# Values estimated by a neural network (not first-principles results)

Crystal; Functional; Remark; E-modulus [GPa]
Se0.51Sb0.3Te0.17Ge0.02 glass; ML-r2SCAN+rVV10; a learned potential made the glass; 19.6
Co0.6P0.27Fe0.13 glass; ML-DFT-r2SCAN; "a learned potential made the glass; the modulus is about 15% above a fully relaxed glass's"; 168
P0.39B0.32Si0.29O2.04 glass; ML-r2SCAN+rVV10; a learned potential made the glass; 49.5
Co0.74C0.19Ti0.07 glass; ML-DFT-r2SCAN; "a learned potential made the glass; the modulus is about 15% above a fully relaxed glass's"; 171
Sn0.49Zn0.41Ga0.1O1.54 glass; ML-r2SCAN+rVV10; a learned potential made the glass; 117
Si0.72Sr0.2B0.05Al0.03O1.76 glass; ML-r2SCAN+rVV10; a learned potential made the glass; 60
Si0.41Ca0.32La0.27O1.54 glass; ML-r2SCAN+rVV10; a learned potential made the glass; 75
amorphous Si64Pt36 oxynitride with 31% N; ML-r2SCAN+rVV10; a learned potential made the glass; 103